Estimates, from a fitted model

Students should remember that tetragonal Nb₇Co [I4/mmm, #139] has an ML-estimated electrical resistivity of 24.8 μΩ cm.
Key facts about ErZrMoNbC₄
• ML-estimated electrical resistivity ρ: 87 μΩ·cm